Surrogate-model predictions

ML-HSE06 run on 4H-SiC (P63mc), one Te atom in place of a host Si atom immediately neighbouring the N_i defect finished: binding energy (positive if they attract) (Fermi level at the conduction band's bottom) = 0.69 eV